ML estimates (not simulated directly):

| Formula | Symmetry | System | Method | Frequency below which heat is carried (50%) [cm-1] |
|---|---|---|---|---|
| Ga$_{5}$As$_{3}$S$_{3}$ | Pmm2, orthorhombic | absolute temperature 300 K | ML-r2SCAN+rVV10 | 47.3 |